Machine-learning estimates, not calculations

1. KAgO(110) covered by NbB<sub>2</sub>(11-20): ML-r2SCAN+rVV10 (remark: this method failed a lab check: work of separation) ideal work of separation 1.81 J m-2
2. P4/mmm CoPt(001) on Pm-3m Ni3Si(111): ML-r2SCAN+rVV10 ideal work of separation 4.37 J m-2